a-SiO2/a-HfO2 (oxide layer: 75% V + 25% U)
functional: ML-r2SCAN
remark: a learned potential made the glass; this method failed a lab check; the HfO2 is largely crystalline
ΔVt: -0.241 V

a-SiO2/a-HfO2 (oxide layer: 75% Lu + 25% Al)
functional: ML-r2SCAN
remark: a learned potential made the glass; this method failed a lab check; the HfO2 is largely crystalline
ΔVt: -0.175 V

a-SiO2/a-HfO2 (oxide layer: 75% Gd + 25% Ti)
functional: ML-r2SCAN
remark: a learned potential made the glass; this method failed a lab check; the HfO2 is largely crystalline
ΔVt: -0.322 V

a-SiO2/a-HfO2 (oxide layer: 50% C + 50% Ca)
functional: ML-r2SCAN
remark: a learned potential made the glass; this method failed a lab check; the HfO2 is largely crystalline
ΔVt: -0.766 V

a-SiO2/a-HfO2 (oxide layer: 50% Cs + 50% Te)
functional: ML-r2SCAN
remark: a learned potential made the glass; this method failed a lab check; the HfO2 is largely crystalline
ΔVt: -1.497 V

stack with a mixed oxide of calcium (50%) and indium (50%) between amorphous SiO2 and amorphous HfO2 at a coverage of 3.6×10¹⁴ cations/cm²
functional: ML-r2SCAN
remark: a learned potential made the glass; this method failed a lab check; the HfO2 is largely crystalline
ΔVt: -0.582 V

amorphous SiO2/HfO2 with an oxide layer of 75% Ga and 25% Tc
functional: ML-r2SCAN
remark: a learned potential made the glass; this method failed a lab check; the HfO2 is largely crystalline
ΔVt: 0.019 V

a-SiO2/a-HfO2 (oxide layer: 50% Ba + 50% Te)
functional: ML-r2SCAN
remark: a learned potential made the glass; this method failed a lab check; the HfO2 is largely crystalline
ΔVt: -1.040 V

a-SiO2/a-HfO2 (oxide layer: 50% Dy + 50% Ta)
functional: ML-r2SCAN
remark: a learned potential made the glass; this method failed a lab check; the HfO2 is largely crystalline
ΔVt: -0.175 V

a-SiO2/a-HfO2 (oxide layer: 75% Tc + 25% Al)
functional: ML-r2SCAN
remark: a learned potential made the glass; this method failed a lab check; the HfO2 is largely crystalline
ΔVt: -0.100 V

a-SiO2/a-HfO2 (oxide layer: 75% Tb + 25% Mg)
functional: ML-r2SCAN
remark: a learned potential made the glass; this method failed a lab check; the HfO2 is largely crystalline
ΔVt: -0.408 V

a-SiO2/a-HfO2 (oxide layer: 75% W + 25% Ge)
functional: ML-r2SCAN
remark: a learned potential made the glass; this method failed a lab check; the HfO2 is largely crystalline
ΔVt: -0.193 V